# Predictions of a model fitted to DFT (not simulated directly)

Calculations on the (001) surface of Ga2MoO5 [C2/m] (from the bulk band edges) with ML-HSE06 yield an IP of 6.63 eV.
With ML-r2SCAN+rVV10 with HSE06 band edges, we obtain for the HfSiS/ML phosphorene contact (remark: this method failed a lab check) an electron Schottky barrier of 0.79 eV.